# Machine-learning estimates for real and hypothetical materials (not simulated directly)

Task: estimate the ML-r2SCAN with HSE06 band edges result for MgIr2 deposited on ZnTe(001) (remark: this method failed a lab check).
Answer: Schottky barrier to the conduction band 1.11 eV

Q: What does ML-r2SCAN with HSE06 band edges give for MgAu deposited on 4H-SiC(000-1) (remark: this method failed a lab check)?
A: The Schottky barrier to the conduction band is 1.99 eV.

Task: estimate the ML-r2SCAN with HSE06 band edges result for ZrPd3 deposited on AlN(10-10) (remark: this method failed a lab check).
Answer: Schottky barrier to the conduction band 2.77 eV

Q: What does ML-r2SCAN with HSE06 band edges give for ZrW2 deposited on GaN(0001) (remark: this method failed a lab check)?
A: The Schottky barrier to the conduction band is 0.72 eV.